A fitted model's guesses for materials that may not exist (not simulated directly).

Ca2YSbO6 in P21/c, point defect Mg_Y by ML-r²SCAN with HSE06 band edges (remark: further charges may be stable) -> transition level above valence band (0/-1) 1.20 eV
MgV4O8 in Cm by ML-r²SCAN+U -> hole mass 5.0 m_e
PtSi on O-terminated diamond(111) by ML-r²SCAN with HSE06 band edges (remark: this method failed a lab check) -> electron barrier 3.03 eV
Ir(001)/fluorite-structured PbF2(110) by ML-r²SCAN+rVV10 with HSE06 band edges -> electron barrier 2.92 eV
amorphous Ge26Sb34Sn12Te28 by ML-r²SCAN+rVV10 (remark: a learned potential made the glass) -> density 5.91 g/cm³
As2Te2S in Pnma, (100) slab by ML-r²SCAN+D4 -> ionization potential 4.97 eV
BL NaZn3H3O3 by ML-r²SCAN+rVV10 (remark: this method failed a lab check) -> work of separation 0.410 J/m²
O-terminated diamond(100)/MgRh interface by ML-r2SCAN -> interface energy -3.82 J/m²
Rh(SO4)F in Pmc21 by ML-r²SCAN0 -> static permittivity 5.89
Sr0.5Pb0.5Hf0.5Sn0.5O3/Bi0.5La0.5ScO3 heterojunction, coherently strained to (001)-oriented PbHfO3 by an ML model of a dielectric-dependent hybrid with spin–orbit coupling (remark: this method failed a lab check) -> hole barrier from the first layer into the second -0.10 eV
Ag2VSe2F in I4/mmm by ML-r²SCAN+rVV10 -> energy of formation -0.89 eV per atom
AlGaAs2(001)/RhSn interface by ML-r2SCAN -> interface energy 0.94 J/m²
LiHoMo2O8 in P21/c by ML-r2SCAN (remark: 4f levels left out) -> estimated band gap 3.77 eV
Mg2VN2 in P-3m1 by ML-r2SCAN -> energy of formation -0.90 eV per atom
ThTiN in P4/nmm, point defect v_N^0, in the nitrogen-rich limit by ML-r2SCAN -> defect formation energy 4.27 eV
Pmn21 Te2SO7(010) on P63/mmc Ru(10-10), fit 3 by ML-r²SCAN+rVV10 (remark: this method failed a lab check) -> work of separation 0.86 J/m²
In0.5Ga0.5As0.3125P0.6875/In0.125Al0.3125Ga0.5625As0.8125P0.1875 on GaAs(001) by ML-HSE06 with spin–orbit coupling (remark: this method failed a lab check) -> electron barrier from the first layer into the second 0.27 eV
Rb2Pd3Se4 in Fddd, point defect N_Se by ML-HSE06 (remark: further charges may be stable) -> transition level above valence band (0/-1) 1.06 eV
Li3InSnI7 in P63mc by ML-r2SCAN -> hole mass 1.30 m_e
Fm-3m Rb2PtCl6(111) on Imma Zn2SnO4(101) [spinel (111)] by ML-r²SCAN+rVV10 (remark: this method failed a lab check) -> work of separation 0.58 J/m²
nickel monosilicide in Pm-3m, (100) slab by ML-r2SCAN -> surface energy 0.52 J/m²
Li4Zn3Sn3Sb2O16 in Cm by ML-HSE06, on the structure from r²SCAN+U -> electronic permittivity 3.46
BiMn2O2(VO4) in Pnma by ML-r²SCAN+U -> hole mass 5.6 m_e
Sc2ZrS in Cmcm by ML-r2SCAN -> plasma frequency 2.71 eV
CaAl4Si2GeTe12 in C2/c, (110) surface by ML-r²SCAN+rVV10 -> ionization potential 5.37 eV
Sc4Cu8Bi3Te17 in P-42m, (100) slab by ML-RPBE -> surface energy 0.12 J/m²
VMg in contact with amorphous Al2O3 by ML-r2SCAN (remark: a learned potential made the glass; this method failed a lab check) -> effective work function 3.41 eV
KTlTiO3 in Cmcm by ML-r2SCAN -> estimated band gap 3.02 eV
OsV in contact with amorphous HfO2 by ML-r2SCAN (remark: a learned potential made the glass; this method failed a lab check) -> effective work function 4.04 eV
cubic RbHgF3(110)/TiO2(101) [P42/mnm] interface by ML-r²SCAN+rVV10 (remark: this method failed a lab check) -> work of separation 1.45 J/m²
Zn3CuSi3Ni2O12 in Pc by ML-r2SCAN -> mean electron mass 14.8 electron masses
amorphous La0.78Ti0.18Y0.04O1.59 by ML-r²SCAN with HSE06's shift (remark: a learned potential made the glass; this method failed a lab check) -> estimated Tauc gap 4.69 eV